Crystal & Space group & Theory & Energy of formation [eV per atom] \\
\hline
La4CeSe4S4 & No. 166 & ML-r2SCAN+rVV10 & -2.29 \\
RbLi2Bi3Se3S3 & No. 12 & ML-r2SCAN+rVV10 & -0.86 \\
Pu2B3 (plutonium boride) & No. 63 & ML-r2SCAN+rVV10 & -0.46 \\
NaFe2Ge (sodium iron germanide) & No. 194 & ML-r²SCAN & 0.03 \\
LaAg3O6 (lanthanum silver oxide) & No. 137 & ML-r²SCAN & -0.97 \\
Y3C2Sb & No. 194 & ML-r²SCAN & -0.65 \\
Hf4GaC2P & No. 187 & ML-PBEsol & -0.98 \\
intermetallic Ba3Sn2Bi3 & No. 12 & ML-r2SCAN+rVV10 & -0.78 \\
Tl4ScAc3S8 & R-3m & ML-r2SCAN+rVV10 & -1.69 \\
Sr4Ir3Si20 (strontium iridium silicide) & No. 223 & ML-r²SCAN & -0.35 \\
BaMn9In2Ge6O34 & No. 2 & ML-HSE06 & -1.77 \\
SbP9 & P21/m & ML-r2SCAN+rVV10 & 0.03 \\
Li6PdH8 & P-3m1 & ML-r²SCAN & -0.36 \\
Pb5ScO6 (lead scandium oxide) & No. 12 & ML-r²SCAN & -1.60 \\
ordered Sr0.75Ca0.25O & No. 59 & ML-r2SCAN+U & -3.02 \\
Ho4Ga2NiSi2 (holmium gallium nickel silicide) & No. 194 & ML-r²SCAN & -0.77 \\
Sc4ZnCu3As8Pd12 & No. 160 & ML-r²SCAN & -0.65 \\
Zn2InAsSe2 & No. 44 & ML-r²SCAN & -0.66 \\
intermetallic TcCo2Ru & No. 156 & ML-r²SCAN & 0.13 \\
Tm4S3O3 & No. 2 & ML-r²SCAN & -3.25 \\
intermetallic Sc2Pt9Bi & No. 123 & ML-PBEsol & -0.70 \\
Pr3Al5Cu10Si5 & Cmmm & ML-r²SCAN & -0.44 \\
silver niobate & No. 62 & ML-PBEsol & -1.92 \\
Be13AlTe7Se7 & No. 146 & ML-HSEsol & -0.60 \\